Estimates, from a fitted model

# ML-estimated bandgap [electron volts]; ML-estimated volume per atom [Å³]; ML-estimated enthalpy of formation [eV/atom]; ML-estimated T_m [K]
C2 N2 Pt1 S2 = 2.26, 18.3, 0.24, 600
As3 Ge1 Na1 Sr3 = 1.16, 28, -0.96, 1400
Ge2Bi2S0.2Te4.8 = 0.37, 30, -0.24, 810
Ce3Mg0.45Hg0.05SiS7 = 2.41, 23, -2.00, 1800
Bi2Te0.3S2.7 = 0.74, 26, -0.30, 1000
NdFeVO6 = 1.66, 12.6, -2.62, 1500
Ba2 Mg1 O3 = 4.97, 17.7, -2.95, 1800
Cs2 Mg1 S6 Sn2 = 2.81, 30, -1.09, 1000
Ca3Si0.36Ge0.64O [Pnma] = 0.83, 21, -1.69, 1800
Se3 Tl2 = 1.08, 28, -0.23, 650
As1 Gd1 Se1 [Pnma, No. 62] = 0.83, 23, -1.57, 1900
Cd3 Cl20 Ir2 S2 Zr3 = 2.53, 25, -1.44, 770
As0.06Si0.94 = 1.03, 20, -0.05, 1400
S4 Sb4 Se4 Ti1 = 0.97, 25, -0.49, 880
Br3 K1 Ni1 [P63/mmc, No. 194] = 2.60, 28, -1.25, 910
Cu1 Ge1 In1 O4 = 2.52, 12.5, -1.63, 1500
Ag2 Hg1 Si1 Te4 = 0.90, 30, -0.14, 910
Zn0.7Hg0.3Se = 1.34, 24, -0.65, 1400
Cs2Zn3Te4 = 2.71, 34, -0.86, 1200
WI2 = 1.91, 33, -0.20, 1000
Ba1 Ga2 Te4 = 1.41, 35, -0.92, 1200
Li1 P1 Se2 = 1.55, 21, -0.63, 770
As7 Ba4 I3 O17 = 3.88, 18.9, -1.97, 1200
H3 Sm1 = 2.48, 10.3, -0.61, 1300